Rough figures, taken from calculations and perturbed at random

approximate HSE06 run on HfO2 [Pca21], substitutional C on the O site and C at a site normally held by O side by side (remark: a level of C_O–C_O may be missing) finished: transition level for +1/0 relative to the VBM = 3.71 eV